Surrogate-model predictions

{"formula": "orthorhombic CoB (001)/cubic KI (110) stack", "xc": "ML-estimated r²SCAN+rVV10", "remark": "this method failed a lab check: work of separation", "work of separation [J/m²]": 0.71}